ML-HSE06 gives Rb₃BaP₂O₈ [C2/m, no. 12] an estimated bandgap energy of 0.7 eV.

ML-HSE06 predicts that lanthanum terbium titanium oxide (La₂TbTiO₆) [Pmn2₁, no. 31] (remark: 4f levels left out) has an estimated bandgap energy of 2.3 eV.

ML-HSE06 gives La₂GeO₄Se [Pbcm, no. 57] an estimated bandgap energy of 3.5 eV.

ML-HSE06 gives cesium indium aluminum fluoride (Cs₂InAlF₆) [Fm-3m, no. 225] an estimated bandgap energy of 5.5 eV.

ML-HSE06 gives Nb₂Ta₂SrBaO₈ [P-1, no. 2] an estimated bandgap energy of 0.6 eV.

ML-HSE06 predicts that K2Sc2HfO6 [I-4m2] has an estimated bandgap energy of 5.3 eV.

ML-HSEsol predicts that Zn₂₄Cd₇MgTe₃₁S [R3m, no. 160] has an estimated bandgap energy of 1.9 eV.

ML-HSE06 gives RbAsTe₄ [Pm-3, no. 200] an estimated bandgap energy of 1.3 eV.

ML-DD-RSH-CAM with spin-orbit coupling predicts that Na₃USi₆Pb₂S₁₅ [P-1, no. 2] has an estimated bandgap energy of 3.0 eV.

ML-GW (G₀W₀@r2SCAN) gives Li₂KBN₂ [I4/mmm, no. 139] an estimated bandgap energy of 5.4 eV.

ML-HSE06 gives K2LiTiVF8 [C2] an estimated bandgap energy of 2.7 eV.

ML-DD-RSH-CAM with spin-orbit coupling predicts that strontium zirconium oxide (Sr₂Zr₇O₁₆) [R-3, no. 148] has an estimated bandgap energy of 6.8 eV.

ML-HSE06 gives AlCu₆As₂RhO₁₄ [I4mm, no. 107] an estimated bandgap energy of 2.0 eV.

ML-DD-r2SCANH with spin-orbit coupling gives Ca₃AsI₃ [I4₁32, no. 214] an estimated bandgap energy of 3.3 eV.

ML-HSE06 predicts that MgAlSiO4F [C2/c] has an estimated bandgap energy of 7.4 eV.

ML-HSE06 gives C₅H₄Br₁₃Cu₅N [P-1, no. 2] an estimated bandgap energy of 1.5 eV.

ML-HSE06 predicts that HfBaGe₂O₇ [C2, no. 5] has an estimated bandgap energy of 5.6 eV.

ML-G0W0 with spin-orbit coupling gives Bi₂Mg₃As₂O₆F₆ [Fmm2, no. 42] an estimated bandgap energy of 5.0 eV.

ML-GW (G₀W₀@r2SCAN) predicts that Li₃YB₂O₆ [P2₁/c, no. 14] has an estimated bandgap energy of 8.2 eV.

ML-HSE06 gives C₆H₆N₄AlP₂ [P2₁2₁2₁, no. 19] an estimated bandgap energy of 4.2 eV.

ML-HSE06 gives SnZrGe₂Se₆ [P312, no. 149] an estimated bandgap energy of 1.1 eV.

ML-HSE06 gives intermetallic MnPd₄Au₇ [P-1, no. 2] an estimated bandgap energy of 0.0 eV.

ML-HSE06 gives PbTcF6 [Fm-3m] an estimated bandgap energy of 4.3 eV.

ML-HSE06 predicts that Ba₈P₅Cl [I-4, no. 82] has an estimated bandgap energy of 1.8 eV.

ML-HSE06 predicts that cadmium copper molybdenum oxide (Cd₂CuMoO₆) [R-3, no. 148] has an estimated bandgap energy of 2.8 eV.

ML-G0W0 with spin-orbit coupling predicts that SnGa₅BeBAs₈ [P-42m, no. 111] has an estimated bandgap energy of 1.2 eV.

ML-HSE06 predicts that KSi₃PH₉ [P1, no. 1] has an estimated bandgap energy of 4.2 eV.

ML-HSE06 gives CsFrGeS₄ [C2/m, no. 12] an estimated bandgap energy of 3.3 eV.

ML-HSE06 predicts that BaThB₂Se₆ [Pmn2₁, no. 31] has an estimated bandgap energy of 2.6 eV.

ML-HSE06 gives cesium potassium lead arsenide (CsKPb₂As₂) [P3m1, no. 156] an estimated bandgap energy of 0.7 eV.

ML-HSE06 predicts that titanium tantalum silver oxide (TiTaAgO₆) [P4₂nm, no. 102] has an estimated bandgap energy of 1.8 eV.

ML-HSE06 predicts that Pb₅CaBr₃Cl₉ [P2₁, no. 4] has an estimated bandgap energy of 4.3 eV.